Machine-learning estimates, not calculations

AlGaN2 (010) [Pmc21] [wurtzite (10-10)]/MgH2 (110) [P42/mnm] interface | surrogate r2SCAN+rVV10 | interfacial work of separation: 1.65 J m⁻²
NiGe (001) [Pnma]/LaNbO4 (010) [C2/c] interface | surrogate r2SCAN+rVV10 (remark: this method failed a lab check: work of separation) | interfacial work of separation: 0.64 J m⁻²
P4/nmm CaHCl(001) on F-43m CdTe(110) | surrogate r2SCAN+rVV10 | interfacial work of separation: 0.19 J m⁻²
P63/mmc Cd(10-10) on P4/mbm Nb3B2(111) | surrogate r2SCAN+rVV10 | interfacial work of separation: 2.57 J m⁻²
CuAu (101) coating on C-terminated Ti3AlC (001) (antiperovskite type) | surrogate r2SCAN+rVV10 (remark: this method has passed no lab check, and failed one on pairs that react) | interfacial work of separation: 2.61 J m⁻²
ZrTe (10-11) [P-6m2]/Rh (111) [Fm-3m] interface | surrogate r2SCAN+rVV10 | interfacial work of separation: 3.72 J m⁻²
Pt (111) [Fm-3m]/HoRh (100) [Pm-3m] interface | surrogate r2SCAN+rVV10 | interfacial work of separation: 4.5 J m⁻²
P63/mmc Ti2InN(10-10) on P-3m1 TiSe2(0001) | surrogate r2SCAN+rVV10 | interfacial work of separation: 1.11 J m⁻²
Ni3Sn4 (001) [C2/m]/ThTe (100) [Pm-3m] interface | surrogate r2SCAN+rVV10 | interfacial work of separation: 3.19 J m⁻²
Cr2AlC (10-10) [P63/mmc]/Mg (0001) [P63/mmc] interface | surrogate r2SCAN+rVV10 | interfacial work of separation: 1.79 J m⁻²
PdGa (100) [P213]/Cs2TeBr6 (100) [Fm-3m] interface | surrogate r2SCAN+rVV10 (remark: this method failed a lab check: work of separation) | interfacial work of separation: 0.28 J m⁻²
Fd-3m YPt2(111) on I4122 CdAs2(100) | surrogate r2SCAN+rVV10 (remark: this method failed a lab check: work of separation) | interfacial work of separation: 2.37 J m⁻²
Bi3Se4 (0001) [R-3m]/Pt2B (0001) [P63/mmc] interface | surrogate r2SCAN+rVV10 | interfacial work of separation: 1.47 J m⁻²
NbP (101) [I41md]/La2O2S (0001) [P-3m1] interface | surrogate r2SCAN+rVV10 (remark: this method failed a lab check: work of separation) | interfacial work of separation: 1.3 J m⁻²
Pm-3m YMg(111) on P42/mnm RuO2(101) | surrogate r2SCAN+rVV10 | interfacial work of separation: 7.09 J m⁻²
Ta3B2 (110) [P4/mbm]/TaS2 (0001) [P63/mmc] interface | surrogate r2SCAN+rVV10 | interfacial work of separation: 2.93 J m⁻²
Ti2N (110) [P42/mnm]/Mo (100) [Im-3m] interface | surrogate r2SCAN+rVV10 | interfacial work of separation: 4.43 J m⁻²
BaTiO3 (100) [Amm2]/AuBr (001) [P42/ncm] interface | surrogate r2SCAN+rVV10 | interfacial work of separation: 0.45 J m⁻²
ZrGe (001) [Pnma]/YH2 (111) [Fm-3m] interface | surrogate r2SCAN+rVV10 | interfacial work of separation: 1.58 J m⁻²
Ti2O3 (0001) [R-3c]/WB2 (0001) [P63/mmc] interface | surrogate r2SCAN+rVV10 | interfacial work of separation: 2.89 J m⁻²
Cmcm Pd3S(110) on P63/mmc Ti2GaN(10-10) | surrogate r2SCAN+rVV10 | interfacial work of separation: 2.39 J m⁻²
P-3m1 Hf2N2S(0001) on Fm-3m Li2Te(110) | surrogate r2SCAN+rVV10 | interfacial work of separation: 0.67 J m⁻²
P63/mmc Zr(10-11) on I4/mmm Ba2PbO4(112) | surrogate r2SCAN+rVV10 (remark: this method failed a lab check: work of separation) | interfacial work of separation: 4.04 J m⁻²
Ra (110) [Im-3m]/ZrS (001) [P4/nmm] interface | surrogate r2SCAN+rVV10 | interfacial work of separation: 0.77 J m⁻²
WSi2 (101) [I4/mmm]/ErMg (110) [Pm-3m] interface | surrogate r2SCAN+rVV10 | interfacial work of separation: 3.22 J m⁻²
MoP (10-10) [P-6m2]/CuSe2 (101) [Pnnm] interface | surrogate r2SCAN+rVV10 | interfacial work of separation: 1.09 J m⁻²
NiTe2 (0001) [P-3m1]/TaB (010) [Cmcm] interface | surrogate r2SCAN+rVV10 | interfacial work of separation: 3.01 J m⁻²
PtS (101) [P42/mmc]/GeO2 (01-11) [P3121] interface | surrogate r2SCAN+rVV10 | interfacial work of separation: 1.17 J m⁻²
LaMg3 (100) [Fm-3m]/SrPd2 (100) [Fd-3m] interface | surrogate r2SCAN+rVV10 | interfacial work of separation: 2.53 J m⁻²
SrRuO3 (010) [Pnma]/Pa (110) [I4/mmm] interface | surrogate r2SCAN+rVV10 | interfacial work of separation: 6.28 J m⁻²
TiSi (110) [Pnma]/TiO2 (101) [I41/amd] interface | surrogate r2SCAN+rVV10 (remark: this method failed a lab check: work of separation) | interfacial work of separation: 1.2 J m⁻²
Ta (110) coating on TaC (001) (rock salt type) | surrogate r2SCAN+rVV10 (remark: this method has passed no lab check, and failed one on pairs that react) | interfacial work of separation: 3.95 J m⁻²